compound; space group; system; functional; result
Cs21CoCu2Pb24; P-1; -; ML-r2SCAN+rVV10 shifted to the HSE06 gap; direct absorption at 589 nm 41 per μm
K4Ca4CdSi8O23; P-1; -; ML-r2SCAN; electron polaron mass 1.0 m_e
CaZrN; P4/nmm; -; ML-r2SCAN; interband ε2 (1 eV) 17
Cu2H6MnO6As2; P-1; -; ML-r2SCAN+rVV10 shifted to the HSE06 gap; estimated onset above band gap 0.06 eV
MoSbO2; C2/m; -; ML-r2SCAN+U; rms Fermi velocity 11 ×10⁵ m/s
HfTa4NbCo18; I4mm; -; ML-r2SCAN; resistivity times mean free path along best axis 18 ×10⁻¹⁶ Ω m²
YCr2Al2; P4/nmm; -; ML-r2SCAN; resistivity times mean free path 26 ×10⁻¹⁶ Ω m²
Be2GaBiTe2As2; Pmn21; at T = 300 K; ML-r2SCAN+rVV10; lattice thermal conductivity in 100 nm grains 5 W/(m K)